Output of a DFT surrogate for possibly hypothetical materials.

We ran ML-r2SCAN on NbIr3In2 in P4/mmm, no. 123 and found that its formation energy per atom is -0.3 eV/atom.